These calculated values have been blurred a little, so none is exact

At the approximate DFT-HSE06 level, a vacancy of O next to a vacancy of O in monoclinic ZrO2 (P21/c) shows a (1+/0) charge transition level above the VBM of 4.06 eV.

According to approximate DFT-HSE06, a pair made of aluminum substituting for tin and aluminum substituting for tin in rutile tin(IV) oxide has a (0/1−) charge transition level above the VBM of -0.04 eV.

At the approximate DFT-HSE06 level, a pair made of germanium substituting for silicon and gallium substituting for silicon in α-quartz silicon(IV) oxide (P3₂21, #154) shows a (1+/0) charge transition level above the VBM of -0.16 eV.

At the approximate DFT-HSE06 level, W on Hf's site in monoclinic HfO2 (P21/c) (remark: some electrons of W_Hf(-3) may be the host's own) shows a (1−/3−) charge transition level above the VBM of 4.86 eV.

According to approximate DFT-HSE06, Zn on Si's site next to interstitial Na in diamond cubic Si (Fd-3m) has a (0/1−) charge transition level above the VBM of 0.46 eV.

At the approximate DFT-HSE06 level, a pair made of gallium substituting for indium and carbon substituting for oxygen in c-diindium trioxide (remark: C_O–Ga_In(+6) may not be converged) shows a (6+/4+) charge transition level above the VBM of 1.25 eV.

According to approximate DFT-HSE06, Li on Ga's site next to Sc on Ga's site in wurtzite GaN (P63mc) has a (1−/2−) charge transition level above the VBM of 1.22 eV.

At the approximate DFT-HSE06 level, tin substituting for aluminum in wurtzite aluminium nitride (P6₃mc, #186) shows a (1+/1−) charge transition level above the VBM of 4.58 eV.